crystal & symmetry & case & method & remark & result \\
\hline
CaCd2Sb2 & P-3m1 & - & ML-r²SCAN shifted to the HSE06 gap & - & predicted onset–gap separation (E$_{onset}$ − E$_{gap}$) 0.306 eV \\
α-cristobalite-type SiO$_2$ (111) with a K (110) overlayer & - & - & ML-r²SCAN+rVV10 & - & interlayer distance at the interface 1.46 Å \\
ThCuPO & P4/nmm & - & ML-r2SCAN meta-GGA & - & interband imaginary permittivity ε″ at 1 eV 2.77 \\
Ac(SO4)Br & P21/c & at 300 K & ML-r2SCAN meta-GGA & - & 50% thermal conductivity accumulation frequency 38.2 cm-1 \\
Bi3InS6 & R3m & - & ML-r²SCAN+rVV10 and r²SCAN & - & electron polaron stabilization energy 25 meV \\
hexagonal strontium aluminate & P6$_3$ & at a temperature of 300 K & ML-r2SCAN meta-GGA & - & κ-weighted median phonon relaxation time 1.19 ps \\
Si$_6$Sb$_8$Mo$_9$P$_{12}$ & Cmcm & - & ML-r2SCAN meta-GGA & - & density of states at the Fermi energy 0.140 per eV per atom \\
Pb$_3$Ca$_3$(TeO$_6$)(RuO$_4$)$_2$ & P321 & - & ML-r²SCAN+U & - & lowest energy among non-FM spin configurations, referenced to FM -6 meV per magnetic atom \\
VPd$_4$Cu & Pmma & - & ML-r2SCAN meta-GGA & - & luminous transmittance of a 10 nm thick film 14.8 % \\
Zr2ReS6 & P-1 & - & ML-r²SCAN+U & - & energy width of the spin-wave spectrum 52 meV \\
AgIrSiS4 & Imma & - & ML-r2SCAN meta-GGA & - & energy offset of the second conduction band from the first 0.16 eV \\
wurtzite-stannite Cu$_2$HgSiS$_4$ & - & aluminum substitutional on silicon (Al$_{Si}$) & ML-r²SCAN with HSE06 band edges & further charges may be stable & E$_{CBM}$ - E(0/−) 1.53 eV \\
aluminium niobate & C2/c & at a temperature of 300 K & ML-r2SCAN meta-GGA & - & 50% thermal conductivity accumulation frequency 82.9 cm-1 \\
SbCrO$_3$ & Cc & - & ML-r²SCAN+rVV10 and r²SCAN & - & max. thickness-mode k² 18.68 % \\
CaGeO3 & P-1 & N on O's site, in the growth that favours it most & ML-r²SCAN with HSE06 band edges & further charges may be stable & E$_f$(q = +1, E$_F$ = E$_{VBM}$) 1.30 eV \\
La4InTe2S & R3m & - & ML-r²SCAN+rVV10 & - & reflectance at 650 nm 36.8 % \\
LaAu2Al4Ga & P4/nmm & - & ML-r2SCAN meta-GGA & - & interband imaginary permittivity ε″ at 5 eV 7.12 \\
Sc$_3$In$_2$N$_5$ & I4/mmm & - & ML-r2SCAN meta-GGA & - & predicted minimum direct band gap 0.96 eV \\
NiF$_5$ & Pbcm & - & ML-HSE06 hybrid DFT & - & normal-incidence reflectance below the band gap 0.069 \\
Ag$_5$In$_2$Zn$_2$ & C2/m & - & ML-r2SCAN meta-GGA & - & width of the energy range where the principal components of Re ε differ in sign 0.000 eV \\
Ge$_{17}$H$_{11}$ClN$_6$ & Cc & - & ML-r²SCAN+rVV10 shifted to the HSE06 gap & - & E$_{onset}$ (direct absorption, α = 1/μm) 2.27 eV \\
LuWO$_4$Br & P-1 & - & ML-r2SCAN meta-GGA & - & energy separation ΔE to the next valence band 0.484 eV \\
MgNbGe2As2 & P4mm & - & ML-r2SCAN meta-GGA & - & tensile modulus 154 GPa \\
AgMn2BiS4 & Pbca & at 300 K & ML-r²SCAN+rVV10 & - & anharmonic phonon line width in % of frequency (heat-capacity-weighted average) 4.63 \\